{"compound": "manganese sulfide (Mn3S4)", "space_group": "C2/m, no. 12", "method": "ML-DFT (PBEsol)", "phonon-limited resistivity at 300 K [μΩ cm]": 101}
{"compound": "Ta4Hf2Ge3C3", "space_group": "I4/mmm, no. 139", "method": "ML-DFT (r2SCAN)", "phonon-limited resistivity at 300 K [μΩ cm]": 36.2}
{"compound": "Er5Ge3C", "space_group": "P63/mcm", "method": "ML-DFT (PBEsol)", "phonon-limited resistivity at 300 K [μΩ cm]": 183}
{"compound": "B2 AgY", "method": "ML-DFT (r2SCAN)", "phonon-limited resistivity at 300 K [μΩ cm]": 19.7}
{"compound": "intermetallic PdCu4Ga", "space_group": "I4mm, no. 107", "method": "ML-DFT (r2SCAN)", "phonon-limited resistivity at 300 K [μΩ cm]": 5.2}
{"compound": "BaBrSn3", "space_group": "I4mm, no. 107", "method": "ML-PBEsol with spin–orbit coupling", "phonon-limited resistivity at 300 K [μΩ cm]": 31.1}
{"compound": "Ni9GaAl2Ho6Y3", "space_group": "Cmcm, no. 63", "method": "ML-DFT (r2SCAN)", "phonon-limited resistivity at 300 K [μΩ cm]": 78}
{"compound": "yttrium iron silicide (Y2Fe5Si4)", "space_group": "Fmmm, no. 69", "method": "ML-DFT (r2SCAN)", "phonon-limited resistivity at 300 K [μΩ cm]": 77}
{"compound": "palladium selenide (Pd3Se)", "space_group": "Cmcm, no. 63", "method": "ML-DFT (r2SCAN)", "phonon-limited resistivity at 300 K [μΩ cm]": 32.9}
{"compound": "yttrium vanadium boride (YV2B6)", "space_group": "Immm, no. 71", "method": "ML-DFT (r2SCAN)", "phonon-limited resistivity at 300 K [μΩ cm]": 16.3}
{"compound": "intermetallic Pd5SnRh2", "space_group": "I4/mmm, no. 139", "method": "ML-DFT (r2SCAN)", "phonon-limited resistivity at 300 K [μΩ cm]": 22.5}
{"compound": "ErNi2AgMo6H2C2", "space_group": "P2/m, no. 10", "method": "ML-DFT (PBEsol)", "phonon-limited resistivity at 300 K [μΩ cm]": 53}
{"compound": "intermetallic Fe7Al8", "space_group": "P4/mmm, no. 123", "method": "ML-DFT (PBEsol)", "phonon-limited resistivity at 300 K [μΩ cm]": 48}
{"compound": "samarium iron cobalt silicide (SmFeCoSi2)", "space_group": "I-4m2, no. 119", "method": "ML-DFT (r2SCAN)", "phonon-limited resistivity at 300 K [μΩ cm]": 14.2}
{"compound": "RhGa3", "space_group": "Cmce", "method": "ML-DFT (r2SCAN)", "phonon-limited resistivity at 300 K [μΩ cm]": 49}
{"compound": "Y5SiSe4", "space_group": "I4/m, no. 87", "method": "ML-DFT (r2SCAN)", "phonon-limited resistivity at 300 K [μΩ cm]": 24.2}